Predictions of a model fitted to DFT for known or invented materials

When the (01-18) facet of Co4O (cobalt oxide) (R-3m) is calculated with ML-DFT-r2SCAN, the work function is 4.5 eV.
We ran ML-r²SCAN+rVV10 on amorphous C39Zn26Ag25Ge10 oxide (remark: a learned potential made the glass) and found that its density is 5.0 g/cm³.
When a La0.5Bi0.5ScO3/Sr0.5Pb0.5SnO3 heterostructure, (001) orientation, at the in-plane lattice constant of PbTiO3 is calculated with an ML model of a dielectric-dependent hybrid+SOC (remark: this method failed a lab check), the electron barrier from the first layer into the second is -0.8 eV.
When amorphous Hf75Si25 oxynitride with 37% N is calculated with ML-r²SCAN+rVV10 (remark: a learned potential made the glass), the Young's modulus is 151 GPa.
We ran ML-r²SCAN+rVV10 on a-Ti-Hf-O (cation ratio Ti:Hf = 53:47) (remark: a learned potential made the glass) and found that its density is 6.7 g/cm³.
When CaIn2F8 (calcium indium fluoride) (C2/m) is calculated with ML-DFT-r2SCAN, the shear modulus is 29 GPa.
When the (10-10) Ta2CH surface (P-3m1) is calculated with ML-DFT-r2SCAN, the surface energy is 2.4 J/m².
When Pt5AgAs (platinum silver arsenide) (P4/mmm) is calculated with ML-PBEsol+SOC, the resistivity at 300 K is 20 μΩ cm.
We ran ML-DFT-r2SCAN on Zr3Cu2Ge4 (zirconium copper germanide) (C2/m) and found that its plasma frequency is 2.8 eV.
We ran ML-DFT-r2SCAN on Ba2Mg2Si (barium magnesium silicide) (P4/mmm) and found that its plasma frequency is 2.8 eV.
When β-Al1.5In0.25Ga0.25O3/β-Al1.25Ga0.75O3 on β-Al0.25Ga1.75O3(001) is calculated with an ML model of a dielectric-dependent hybrid+SOC (remark: this method failed a lab check), the hole barrier from the first layer into the second is -0.1 eV.
When the (110) facet of KWO3 (potassium tungsten oxide) (Pm-3m) is calculated with ML-DFT-PBEsol, the work function is 3.7 eV.